Estimates for ideal, clean interfaces

formula & theory & remark & result \\
\hline
P63/mmc NiSb(0001) on I41md TaAs(103) & ML-r²SCAN+rVV10 & - & work of separation per unit area 2.86 J m⁻² \\
R-3m CdCN2(01-12) on Fm-3m NaCl(100) & ML-r²SCAN+rVV10 & - & work of separation per unit area 0.33 J m⁻² \\
film of VNi₃(101) (I4/mmm) on Co₂FeAl(111) (Fm-3m) & ML-r²SCAN+rVV10 & - & work of separation per unit area 5.53 J m⁻² \\
film of HgPo(100) (Fm-3m) on Ti₂AlN(0001) (P6₃/mmc) & ML-r²SCAN+rVV10 & - & work of separation per unit area 3.09 J m⁻² \\
CuAu(101) on TaN-ended Ta2N(−12−11) (ε-Fe2N structure) & ML-r²SCAN+rVV10 & this method has passed no lab check, and failed one on pairs that react & interface separation energy 3.12 J m⁻² \\
film of Zr₅Te₆(11-20) (P-3m1) on HfTe₂(0001) (P-3m1) & ML-r²SCAN+rVV10 & - & work of separation per unit area 0.61 J m⁻² \\
film of Pd₃S(001) (Cmcm) on NaInSe₂(01-12) (R-3m) & ML-r²SCAN+rVV10 & this method failed a lab check: work of separation & work of separation per unit area 0.96 J m⁻² \\
film of Fe₃O₄(100) (Fd-3m) on LaCuOS(102) (P4/nmm) & ML-r²SCAN+rVV10 & this method failed a lab check: work of separation & work of separation per unit area 1.3 J m⁻² \\
film of Au(110) (Fm-3m) on SrZrO₃(001) (Pnma) & ML-r²SCAN+rVV10 & this method failed a lab check: work of separation & work of separation per unit area 1.15 J m⁻² \\
film of Nb(110) (Im-3m) on CaAg(010) (Cmcm) & ML-r²SCAN+rVV10 & - & work of separation per unit area 1.84 J m⁻² \\
film of MgB₂(0001) (P6/mmm) on Ta₂N(0001) (P-31m) & ML-r²SCAN+rVV10 & - & work of separation per unit area 8.92 J m⁻² \\
film of MoP(10-10) (P-6m2) on Cu₂CdSiSe₄(010) (Pmn2₁) & ML-r²SCAN+rVV10 & this method failed a lab check: work of separation & work of separation per unit area 0.78 J m⁻² \\